Calculated results with some random noise added

h-BN, complex of a substitutional O impurity at the N site and the H interstitial
functional: approximate hybrid DFT (HSE06)
remark: O_N–H_i(+2) is lower with its parts further apart
binding energy (positive if they attract) (Fermi level at the valence band's top): -3.09 eV